# A fitted model's guesses for materials that may not exist

Within ML-RPBE, the (111) surface plane of ZrPt₅Al (space group P4/mmm, #123) is found to have a RPBE adsorption energy of N of 0.29 eV.

Within an ML model of the study of adsorption in HSE06 (starting from r2SCAN's structures), the (103) surface plane of MgV₂Rh₉ (space group P4/mmm, #123) is found to have a N adsorption energy (HSE06) of -1.11 eV.

Within ML-RPBE, the (303̄1) surface plane of chromium gallium carbide (space group P6₃/mmc, #194) is found to have a RPBE adsorption energy of H of -0.19 eV.

Within an ML model of the study of adsorption in HSE06 (starting from r2SCAN+rVV10's structures), the (111) surface plane of Cs₂SiCl₆ (space group Fm3̄m, #225) is found to have a CO adsorption energy (HSE06) of -0.02 eV.

The (101̄1) surface plane of SrGa₂Ge₂ (space group P3̄m1, #164) was studied in an ML model of the study of adsorption in HSE06+D4 (starting from r2SCAN's structures), where its ΔE_ads(CO) at the HSE06-D4 level equals -0.51 eV.

Within an ML model of the study of adsorption in HSE06 (starting from r2SCAN+rVV10's structures), the (105) surface plane of RbLaSe₂ (space group I4₁/amd, #141) is found to have a CO adsorption energy (HSE06) of -0.32 eV.

The (121) surface plane of Pr₃Ag₄Pb₄ (space group Immm, #71) was studied in ML-RPBE, where its *H₂O adsorption energy ΔE from RPBE equals -0.63 eV.

The (0001) surface plane of FePd₄Ge₂ (space group R3̄m, #166) was studied in ML-RPBE, where its RPBE adsorption energy of H equals 0.22 eV.

The (0001) surface plane of Pd₃Tl₂Te₂ (space group R3̄m, #166) was studied in ML-RPBE, where its *CO adsorption energy ΔE from RPBE equals -0.18 eV.

Within ML-r²SCAN, the (0001) surface plane of ZnPO (space group P6₃/mcm, #193) is found to have a fluorine adsorption energy calculated with the r²SCAN functional of -0.22 eV.

The (112) surface of Y2Fe2Al (space group Immm) was studied in ML-r²SCAN, where its oxygen adsorption energy calculated with the r²SCAN functional equals -2.71 eV.

The (100) surface plane of Ba₁₇PuO₁₈ (space group Pna2₁, #33) was studied in ML-RPBE, where its RPBE adsorption energy of Cl equals -2.66 eV.